Estimates, from a fitted model

# ML-estimated formation enthalpy [eV/at.]
GaAl = -0.04
RbLiSe = -1.4
Sr2SnO3 = -2.6
CuGaSe1.7S0.3 = -0.60
Li2Pd(IF2)2 = -1.8
Na7Mg2 = 0.04
Sc11O10 = -3.1
Ag2Si2S5 = -0.63
NaTe = -0.8
Sn3Nb2O8 = -2.2
NaLiSb2F10 = -2.6
Ag12As4S13 = -0.16
Ti5Al3 = -0.36
Si2Pt [Fddd] = -0.45
Sr3Al3N5 = -1.3
YIr0.89Rh0.11 = -0.70
GdAl3 = -0.45
ScFe = -0.16
Li3SNO3 = -1.8
KMnAl2H5O8 = -2.0
ScBS3 = -1.3
H6Cs2Ni [Fm-3m] = -0.25
CoBr3 = -0.59
LaGaF6 = -3.7